## monolayer HfSe2/Ir(100) interface
ML-r²SCAN+rVV10 with HSE06 band edges results
remark: this method failed a lab check
Schottky barrier height for electrons: 0.46 eV

## monolayer Bi2Se3/HfSiS interface
ML-r²SCAN+rVV10 with HSE06 band edges results
remark: this method failed a lab check
Schottky barrier height for electrons: -0.56 eV

## monolayer HfS2/Ru(11-20) interface
ML-r²SCAN+rVV10 with HSE06 band edges results
remark: this method failed a lab check
Schottky barrier height for electrons: 0.63 eV

## monolayer MoTe2 on 1T-TaS2
ML-r²SCAN+rVV10 with HSE06 band edges results
remark: this method failed a lab check
Schottky barrier height for electrons: 1.16 eV

## monolayer Bi2Se3/Mg(10-10) interface
ML-r²SCAN+rVV10 with HSE06 band edges results
remark: this method failed a lab check
Schottky barrier height for electrons: -0.87 eV

## monolayer ZrNCl on IrTe2
ML-r²SCAN+rVV10 with HSE06 band edges results
remark: this method failed a lab check
Schottky barrier height for electrons: 0.45 eV

## monolayer SnS on Ni(100)
ML-r²SCAN+rVV10 with HSE06 band edges results
remark: this method failed a lab check
Schottky barrier height for electrons: 0.69 eV

## monolayer PdS2 on Au(110)
ML-r²SCAN+rVV10 with HSE06 band edges results
remark: this method failed a lab check
Schottky barrier height for electrons: 0.51 eV

## monolayer PdSe2 on RhTe2
ML-r²SCAN+rVV10 with HSE06 band edges results
remark: this method failed a lab check
Schottky barrier height for electrons: 1.22 eV

## monolayer h-BN/Ta(111) interface
ML-r²SCAN+rVV10 with HSE06 band edges results
remark: this method failed a lab check
Schottky barrier height for electrons: 1.46 eV

## monolayer SnSe2 on Al(111)
ML-r²SCAN+rVV10 with HSE06 band edges results
remark: this method failed a lab check
Schottky barrier height for electrons: 0.43 eV

## monolayer Bi2Se3/TaS2 interface
ML-r²SCAN+rVV10 with HSE06 band edges results
remark: this method failed a lab check
Schottky barrier height for electrons: 0.47 eV

## monolayer WSSe (Se side down) on Au(110)
ML-r²SCAN+rVV10 with HSE06 band edges results
remark: this method failed a lab check
Schottky barrier height for electrons: 0.90 eV

## monolayer ZrS3/IrO2(110) interface
ML-r²SCAN+rVV10 with HSE06 band edges results
remark: this method failed a lab check
Schottky barrier height for electrons: 0.75 eV

## monolayer ZrNCl on TaN(110)
ML-r²SCAN+rVV10 with HSE06 band edges results
remark: this method failed a lab check
Schottky barrier height for electrons: -0.21 eV

## monolayer MoSe2/AuIn2(111) interface
ML-r²SCAN+rVV10 with HSE06 band edges results
remark: this method failed a lab check
Schottky barrier height for electrons: 0.61 eV

## monolayer SnS on HfTe2
ML-r²SCAN+rVV10 with HSE06 band edges results
remark: this method failed a lab check
Schottky barrier height for electrons: 1.73 eV

## monolayer ZrS3/Nb(100) interface
ML-r²SCAN+rVV10 with HSE06 band edges results
remark: this method failed a lab check
Schottky barrier height for electrons: -0.03 eV

## monolayer BiOCl/Ir(110) interface
ML-r²SCAN+rVV10 with HSE06 band edges results
remark: this method failed a lab check
Schottky barrier height for electrons: -0.23 eV

## monolayer BiOBr/Au(111) interface
ML-r²SCAN+rVV10 with HSE06 band edges results
remark: this method failed a lab check
Schottky barrier height for electrons: -0.08 eV

## monolayer antimonene on Ir(110)
ML-r²SCAN+rVV10 with HSE06 band edges results
remark: this method failed a lab check
Schottky barrier height for electrons: 0.96 eV

## monolayer MoTe2/Tl(0001) interface
ML-r²SCAN+rVV10 with HSE06 band edges results
remark: this method failed a lab check
Schottky barrier height for electrons: 0.35 eV

## monolayer WSSe (S side down)/Os(0001) interface
ML-r²SCAN+rVV10 with HSE06 band edges results
remark: this method failed a lab check
Schottky barrier height for electrons: 0.65 eV

## monolayer PtTe2/Pt(100) interface
ML-r²SCAN+rVV10 with HSE06 band edges results
remark: this method failed a lab check
Schottky barrier height for electrons: 1.00 eV

## monolayer TiS3 on HfN(100)
ML-r²SCAN+rVV10 with HSE06 band edges results
remark: this method failed a lab check
Schottky barrier height for electrons: 0.07 eV

## monolayer arsenene/Pb(111) interface
ML-r²SCAN+rVV10 with HSE06 band edges results
remark: this method failed a lab check
Schottky barrier height for electrons: 0.59 eV

## monolayer PtS2/TiS2 interface
ML-r²SCAN+rVV10 with HSE06 band edges results
remark: this method failed a lab check
Schottky barrier height for electrons: 1.56 eV

## monolayer SnSe on Co(10-10)
ML-r²SCAN+rVV10 with HSE06 band edges results
remark: this method failed a lab check
Schottky barrier height for electrons: 0.52 eV

## monolayer SnO/HfTe2 interface
ML-r²SCAN+rVV10 with HSE06 band edges results
remark: this method failed a lab check
Schottky barrier height for electrons: 2.63 eV

## monolayer ZrNCl/Ag(110) interface
ML-r²SCAN+rVV10 with HSE06 band edges results
remark: this method failed a lab check
Schottky barrier height for electrons: 0.08 eV

## monolayer SnSe on Cu(110)
ML-r²SCAN+rVV10 with HSE06 band edges results
remark: this method failed a lab check
Schottky barrier height for electrons: 0.56 eV

## monolayer GeS on NiTe2
ML-r²SCAN+rVV10 with HSE06 band edges results
remark: this method failed a lab check
Schottky barrier height for electrons: 1.35 eV